Every entry in this file is a machine-learned estimate of what the listed functional would return, not a calculated or measured result. Some random noise has been added.

When W(110) deposited over Cr at an areal density of 6.0 nm^-2 on rock salt-type ZrN(001) (remark: this method has passed no lab check, and failed one on pairs that react) is treated with ML-predicted r2SCAN+rVV10, the work of separation (relaxed, with the impurity staying on whichever surface gives the lower energy) is about 4.15 J/m².
If ML-predicted r2SCAN+rVV10 is used for CuAu(101) bonded to WSi2(101) (molybdenum disilicide structure) with a sheet density of 3.7e14 Al atoms per cm² in between (remark: this method has passed no lab check, and failed one on pairs that react), the resulting work of separation after relaxation is 2.73 J/m².
Result for the W(110)/TaN(10-10) (tungsten carbide structure) stack with 10.7 Cr atoms per square nanometre between the layers (remark: this method has passed no lab check, and failed one on pairs that react), ML-predicted r2SCAN+rVV10 level, work of separation (relaxed separated slabs minus the joined interface, per unit area, with the impurity on its preferred side): about 4.1 J/m².
ML-predicted r2SCAN puts the interfacial work of separation for an overlayer of In(101) on B-type pentoxide-type Ta2O5(111) with 3.0 atoms/nm² of H at the buried interface (remark: not checked against measurements) at 0.5 J/m2.
Going by ML-predicted r2SCAN+rVV10, the interfacial work of separation for Pd(111) on orthorhombic perovskite-type SrSnO3(001) with 3.3 atoms of S per square nanometre where the two meet (remark: this method failed a lab check: a work of adhesion's change between two substrates) should be 0.8 J/m².
ML-predicted r2SCAN | the interface between Ta(110) and Co2Si-type Ni2Si(100) containing O impurities at 6.4e14 cm⁻² (remark: not checked against measurements) | relaxed film-substrate work of separation | about 1.5 J/m2
For a system consisting of Cu(111) on B2O3(01-11) (trigonal boria structure) with a sheet density of 9.0e14 B atoms per cm² where the two meet (remark: not checked against measurements), the ML-predicted r2SCAN film-substrate work of separation (including relaxation, with the impurity remaining on the surface where it is more stable) is 0.1 J/m².
This section concerns the interface between W(110) and B-ended CuAl2-type Mo2B(001) containing a sheet density of 1.3e15 Mn atoms per cm² (remark: not checked against measurements), whose relaxed work of separation (cost per unit area of detaching the film, with the impurity on the more favourable face) in ML-predicted r2SCAN is about 5.5 J/m2.
This section concerns AgMg(110) on N-ended Ta2N(11-21) (ε-Fe2N structure) with an amount of Cl equivalent to 3/4 ML trapped beneath the film (remark: not checked against measurements), whose relaxed interfacial work of separation in ML-predicted r2SCAN is 0.22 J/m².
For Al(111) deposited over 7.3 atoms of N per square nanometre on MoSi2(001) (molybdenum disilicide structure) (remark: not checked against measurements), the ML-predicted r2SCAN work of separation after relaxation is about 1.3 J/m2.
For the Au(111)/rock salt-type HfN(110) junction incorporating Cl at an areal density of 7.6 nm^-2 (remark: not checked against measurements), the ML-predicted r2SCAN separation energy per unit area (after relaxation, impurity kept on the side that minimizes the energy) is about 0.11 J/m2.
We report the ML-predicted r2SCAN+rVV10 work of separation after relaxation for Sr(111) on ζ-Fe2N-type V2C(111) with a sheet density of 1.3e15 B atoms per cm² trapped beneath the film (remark: this method has passed no lab check, and failed one on pairs that react) as 2.12 J/m2.
In the ML-predicted r2SCAN+rVV10 description of the Pt(111)/fluorite-type PbF2(111) boundary decorated with 6.7e14 atoms/cm² of Mg (remark: this method failed a lab check: a work of adhesion's change between two substrates), the work of adhesion (energy per area to part the interface into relaxed surfaces, leaving the impurity where the energy is lower) is 2.31 J/m².
When Ni(111) on Ta-ended ε-TaN-type TaN(0001) with S impurities at 2.9e14 cm⁻² between them (remark: this method has passed no lab check, and failed one on pairs that react) is treated with ML-predicted r2SCAN+rVV10, the film-substrate work of separation (including relaxation, with the impurity remaining on the surface where it is more stable) is 3.88 J/m2.
[ML-predicted r2SCAN] The relaxed film-substrate work of separation for a film of Rh(001) on baddeleyite-type HfO2(-111) with 1/2 ML of O at the interface (remark: not checked against measurements) is 0.9 J/m2.
If ML-predicted r2SCAN is used for an interface holding 2.8 C atoms per square nanometre between Ta(110) and corundum-type Al2O3(11-20) (remark: not checked against measurements), the resulting relaxed work of separation (impurity left on the energetically preferred surface) is about 1.8 J/m2.
